Estimated by a model fitted to DFT

ML-estimated r²SCAN+rVV10 gives C-terminated Ti₃AlC(111) covered by TiN(001) (remark: this method has passed no lab check, and failed one on pairs that react) a work of separation of 2.4 J m-2.

ML-estimated r²SCAN+rVV10 gives Pnma Sr₂Ge(100) with a Pnma Ir₂Si(001) overlayer (remark: this method failed a lab check: work of separation) a work of separation of 2.05 J m-2.

ML-estimated r²SCAN+rVV10 gives P2₁/m V₂O₅(001) with a R-3m RbNdS₂(0001) overlayer a work of separation of 0.61 J m-2.

ML-estimated r²SCAN+rVV10 predicts that P6₃/mmc Ti(10-11) with a Fd-3m LuIr₂(111) overlayer has a work of separation of 5.93 J m-2.

ML-estimated r²SCAN+rVV10 gives F-43m AlSb(111)B with a Pm-3m PdCu₃(111) overlayer (remark: this method failed a lab check: work of separation) a work of separation of 1.8 J m-2.

ML-estimated r²SCAN+rVV10 gives P6₃/mmc Nb₂GaC(0001) with a Pm-3n Nb₃Sn(100) overlayer a work of separation of 4.37 J m-2.

ML-estimated r²SCAN+rVV10 predicts that Pm-3n V₃Sb(100) with a Fm-3m Ir(111) overlayer has a work of separation of 4.75 J m-2.

ML-estimated r²SCAN+rVV10 predicts that F-43m GaSb(110) with an I4₁/amd Sn(100) overlayer (remark: this method failed a lab check: work of separation) has a work of separation of 0.72 J m-2.

ML-estimated r²SCAN+rVV10 gives Pnnm RuSb₂(101) with a Fm-3m ZrN(100) overlayer (remark: this method failed a lab check: work of separation) a work of separation of 1.96 J m-2.

ML-estimated r²SCAN+rVV10 predicts that Pm-3m MgAu(100) on P63/m Nb3Se4(10-10) has a work of separation of 1.36 J m-2.

ML-estimated r²SCAN+rVV10 gives Pm-3m LuPd(110) on P-3m1 AgScSe2(10-10) (remark: this method failed a lab check: work of separation) a work of separation of 1.89 J m-2.

ML-estimated r²SCAN+rVV10 gives Cmc2₁ MoP₂(010) with a Pnma Ni₃B(001) overlayer a work of separation of 4.19 J m-2.

ML-estimated r²SCAN+rVV10 gives I41/amd Sn(101) on R-3m NaErS2(0001) (remark: this method failed a lab check: work of separation) a work of separation of 0.46 J m-2.

ML-estimated r²SCAN+rVV10 predicts that P-42₁m BaS₃(100) with a P-3m1 MgAl₂C₂(10-11) overlayer has a work of separation of 1.05 J m-2.

ML-estimated r²SCAN+rVV10 predicts that Pbam Ru5Si3(010) on P4/mmm NbIr(100) has a work of separation of 4.84 J m-2.

ML-estimated r²SCAN+rVV10 gives F-43m AlSb(110) with a P6₃/mmc Lu(0001) overlayer (remark: this method failed a lab check: work of separation) a work of separation of 2.1 J m-2.

ML-estimated r²SCAN+rVV10 predicts that P6₃mc KSnAs(10-10) with a Fm-3m LuS(100) overlayer (remark: this method failed a lab check: work of separation) has a work of separation of 0.76 J m-2.

ML-estimated r²SCAN+rVV10 gives P6₂22 NbSi₂(10-11) with a Fm-3m Rh₂P(111) overlayer a work of separation of 3.18 J m-2.

ML-estimated r²SCAN+rVV10 gives Fd-3m Fe3O4(100) on Fm-3m PbSe(110) (remark: this method failed a lab check: work of separation) a work of separation of 0.8 J m-2.

ML-estimated r²SCAN+rVV10 predicts that C2/m Ni₃Sn₄(20-1) with a P6₃/mmc Mo₂GaC(0001) overlayer has a work of separation of 3.67 J m-2.

ML-estimated r²SCAN+rVV10 predicts that P6₃/mmc WS₂(0001) with a Fm-3m Ba₂MgWO₆(111) overlayer has a work of separation of 0.57 J m-2.

ML-estimated r²SCAN+rVV10 gives R3m Sb2TeSe2(0001) on Cmc21 Zn2PN3(100) a work of separation of 0.52 J m-2.

ML-estimated r²SCAN+rVV10 gives Pna2₁ LiB₃O₅(100) with a Fd-3m Bi₂Ru₂O₇(110) overlayer (remark: this method failed a lab check: work of separation) a work of separation of 1.36 J m-2.

ML-estimated r²SCAN+rVV10 gives I-42d CuPN₂(101) with a Fm-3m CaS(100) overlayer a work of separation of 1.29 J m-2.

ML-estimated r²SCAN+rVV10 predicts that P4₂/nmc HfO₂(001) with a Pm-3m LaZn(100) overlayer (remark: this method failed a lab check: work of separation) has a work of separation of 2.34 J m-2.

ML-estimated r²SCAN+rVV10 predicts that Mo₂C(101) covered by Ag(001) (remark: this method has passed no lab check, and failed one on pairs that react) has a work of separation of 2.53 J m-2.

ML-estimated r²SCAN+rVV10 gives P4/nmm LaCuOSe(102) with a P4mm BaTiO₃(100) overlayer a work of separation of 1.5 J m-2.

ML-estimated r²SCAN+rVV10 gives P6/mmm ZrB₂(0001) with a Pm-3m ThTe(111) overlayer a work of separation of 4.02 J m-2.

ML-estimated r²SCAN+rVV10 predicts that I-42d ZnSnP₂(100) with a P6₃/mmc Mg(0001) overlayer (remark: this method failed a lab check: work of separation) has a work of separation of 1.05 J m-2.

ML-estimated r²SCAN+rVV10 predicts that Fm-3m Ir(111) on Pnma Fe3C(010) has a work of separation of 5.82 J m-2.

ML-estimated r²SCAN+rVV10 predicts that Pm-3m YMg(111) with an Im-3m W(111) overlayer has a work of separation of 3.49 J m-2.

ML-estimated r²SCAN+rVV10 gives Pnma Co₂Si(001) with a Cmcm CrB(021) overlayer a work of separation of 5.65 J m-2.